These calculated values have been blurred a little, so none is exact

monoclinic HfO2 [P21/c], N on O's site next to Ta on Hf's site by approximate HSE06 -> (3+/0) charge transition level above the VBM 1.33 eV